{"compound": "IrMn2O4", "space_group": "P4122", "method": "ML-r2SCAN+U", "maximum local magnetic moment [μ_B]": 4.0}
{"compound": "Ba₃ZrAs₄", "space_group": "Pnma", "method": "ML-r2SCAN+rVV10", "theoretical density [g/cm3]": 5.33}